Estimates, from a fitted model

For each compound: ML-estimated formation energy [eV per atom]; ML-estimated bulk modulus [GPa]; ML-estimated volume per atom V₀ [Å³ per atom]; ML-estimated Young modulus [gigapascals]
OAu4 | 0.06, 90, 17.5, 47
Te3I | -0.03, 18, 36, 27
Mn9Al2Si6Se24 | -0.77, 45, 24, 51
Si4Pd17 | -0.46, 180, 14.3, 160
YbZn4P3Ir2O17 | -2.2, 110, 12.0, 110
Fe0.943O0.3S0.7 (Fm-3m) | -0.75, 90, 14.9, 100
H2AgNO3 | -0.41, 21, 11.3, 19
Sr5Sb4 | -1.1, 39, 35, 49
InCoO3 | -1.6, 200, 10.3, 220
BaNi2 | -0.06, 60, 20, 51
OTl (Pm-3m) | -0.77, 69, 17.4, 51
Li3FeP2O8 | -2.5, 80, 10.5, 120
Bi4Rh | -0.10, 47, 28, 42
As4Li2O7 | -1.6, 24, 14.6, 36
BaNaF3 | -3.7, 55, 15.6, 74
Cr3Si7 | -0.27, 170, 12.1, 350
K4FeO3 | -1.5, 39, 20, 36
Cd(HO)3 | -1.1, 37, 9.5, 45
NiH8SeO8 (P21/c) | -1.0, 33, 9.0, 44
TeSO5 | -1.3, 42, 13.7, 62
Eu2Hf2O7 (europium hafnate) | -3.7, 180, 13.3, 240
KYbCl4 | -2.5, 21, 29, 26
HgPb3F7 | -2.1, 50, 17.0, 48
Ce3NdPt6Al2Sn6 | -1.0, 110, 22, 120